Approximate values: calculated results with some random noise added.

Question: For substitutional P on Si site 4 (1 Ni, 2 Ge and 2 Si neighbors) in plane 2 of the amorphous Ni0.50(Si,Ge)0.50/Si0.5Ge0.5 interface (sample 4), what is the electron SBH shift in approximate r²SCAN (Ansatz, on VASP's structure, k points: 4)? Answer: -0.11 eV.
With the approximate hybrid DFT (HSE06) functional, the E(Si site, 1st atomic layer of Si0.5Ge0.5) − E(main interface site) for nitrogen substituted for germanium or silicon at the interface of Si0.5Ge0.5 grown on Si(001) (1.69×10¹⁴ per cm²) (remark: another sort of site lies lower; the alloy is an ordered stand-in) works out to about 0.0 eV.
The predicted migration barrier for 3D percolation for P(i) migration in gallium antimonide (q=-1) (remark: The final single points moved r2SCAN's barrier by +0.25 eV, so it depends on the k-points, or on which electronic state a run finds), using approximate hybrid DFT (HSE06), is 1.36 eV.
The approximate DFT (r2SCAN) impurity-vacancy binding energy (positive for attraction) for vacancy-mediated Pt diffusion on the Ti sublattice in hcp titanium is about 0.14 eV.
Going by approximate HSE06 + SOC, the conduction band offset (In0.9375Al0.0625P relative to In0.6875Al0.3125P) for the junction between In0.6875Al0.3125P and In0.9375Al0.0625P on InP(110) should be about -0.2 eV.
Applied to vanadium migration by the vacancy mechanism in Co (P63/mmc, hcp, on Co's site, paired with a vacancy of Co), approximate DFT (r2SCAN) gives the Q (diffusion) as 2.72 eV.
Turning to W replacing Hf next to Sr replacing Hf in HZO (Pc, an ordered alloy) (remark: some electrons of Sr_Hf–W_Hf(-5) may be the host's own; Sr_Hf–W_Hf(-5) may not be converged), the approximate hybrid DFT (HSE06) metastable transition level (−4/−5) below E_c amounts to -0.25 eV.
Based on approximate r²SCAN+rVV10 with HSE06 band edges, the conduction band offset (TeO2 relative to YF3) for YF3 (101) (Pnma) covered by TeO2 (110) (P41212) is estimated at about -2.25 eV.
The approximate DFT (r2SCAN) double acceptor level (−1/−2) above E_v for Mg replacing Al next to Ca replacing Al in aluminum nitride is about 1.70 eV.
Within the approximate DFT (r2SCAN) approximation, the energy on the P site in the third In0.5Ga0.5P atomic layer relative to the main interface site for Se substituting for P at the In0.5Al0.5P/In0.5Ga0.5P(001) heterointerface (1.55×10¹⁴ per cm²) takes the value 0.02 eV.
Turning to Fm-3m PbS(100) on Fd-3m Si(100), the approximate r²SCAN+rVV10 with HSE06 band edges valence band offset (PbS relative to Si) amounts to about -0.15 eV.
The conduction band offset (WTe2 relative to PtTeSe) for the 2D heterostructure WTe2/PtTeSe, according to approximate r²SCAN+rVV10 with HSE06 band edges, is about 1.0 eV.
Within the approximate r²SCAN+rVV10 with HSE06 band edges approximation, the n-type barrier height for the SrGa4 (103) (I4/mmm)/AlInN2 (110) (Pmc21) [wurtzite (10-10)] interface (remark: this method failed a lab check: a barrier's change between two metals on one substrate) takes the value 0.54 eV.
With exchange and correlation described by approximate hybrid DFT (HSE06), the donor level (+1/0) above E_v for Sn replacing In next to N replacing P in indium phosphide is about 1.28 eV.
Density functional theory with approximate DFT (r2SCAN) puts the segregation energy at the most favourable site for Pb in Ni at 900 K at about -1.48 eV.
Entry for a Sn substitutional next to a B substitutional in germanium: approximate hybrid DFT (HSE06) binding energy for neutral pair from neutral constituents (energy cost of separating the pair) = about -0.15 eV.
The predicted conduction band offset (SrCaSi relative to ScN) for ScN (100) (Fm-3m) covered by SrCaSi (100) (Pnma), using approximate r²SCAN+rVV10 with HSE06 band edges, is 1.14 eV.
The approximate DFT (r2SCAN) data give the segregation energy E_seg from the AlAs interior for Bi in place of As at the interface of AlAs on GaAs(001) (1.56×10¹⁴ per cm²) as -0.39 eV.
